Estimated by a model fitted to DFT

* monoclinic HfO2, Ba atom occupying a Hf lattice site paired with a Si atom occupying an O lattice site (Ba(Hf)–Si(O)): surrogate HSE06 pair binding energy (energy cost of separating the pair) for (Ba(Hf)–Si(O))^2- formed from Ba(Hf)^2- + Si(O)^0 1.28 eV